Estimated by a model fitted to DFT

YPt₂(111) deposited on HoHg(111); surrogate r²SCAN+rVV10; work per unit area to separate the interface into two free surfaces 3.73 J m⁻²
Ta₂C(0001) deposited on ZrW₂(111); surrogate r²SCAN+rVV10; work per unit area to separate the interface into two free surfaces 6.67 J m⁻²
CuInSe₂(110) deposited on SrCN₂(01-12); surrogate r²SCAN+rVV10; work per unit area to separate the interface into two free surfaces 0.79 J m⁻²
R-3 Mo3Te4(01-12) on F-43m LiZnN(100); surrogate r²SCAN+rVV10 (remark: this method failed a lab check: work of separation); work per unit area to separate the interface into two free surfaces 0.66 J m⁻²
Sc₃InN(111) deposited on CoSi₂(111); surrogate r²SCAN+rVV10; work per unit area to separate the interface into two free surfaces 3.3 J m⁻²
Pm-3m HoHg(111) on P63/mmc NbSe2(0001); surrogate r²SCAN+rVV10; work per unit area to separate the interface into two free surfaces 2.27 J m⁻²
I41md TaAs(001) on P42/mnm ZnF2(100); surrogate r²SCAN+rVV10 (remark: this method failed a lab check: work of separation); work per unit area to separate the interface into two free surfaces 2.67 J m⁻²
Fm-3m LaSb(100) on R-3c LaCuO3(10-14); surrogate r²SCAN+rVV10; work per unit area to separate the interface into two free surfaces 2.1 J m⁻²
R-3m PdCoO2(01-12) on R-3m Tl2O(0001); surrogate r²SCAN+rVV10 (remark: this method failed a lab check: work of separation); work per unit area to separate the interface into two free surfaces 0.77 J m⁻²
BaWO₄(001) deposited on NaYS₂(10-14); surrogate r²SCAN+rVV10; work per unit area to separate the interface into two free surfaces 0.89 J m⁻²
Pa(110) deposited on LuPd(111); surrogate r²SCAN+rVV10; work per unit area to separate the interface into two free surfaces 3.21 J m⁻²
ErAs(100) deposited on LaNi₂(110); surrogate r²SCAN+rVV10; work per unit area to separate the interface into two free surfaces 2.01 J m⁻²